- hafnyl fluoride in C2221: ML-DFT-r2SCAN electronic band gap at the r2SCAN level without SOC 5.95 eV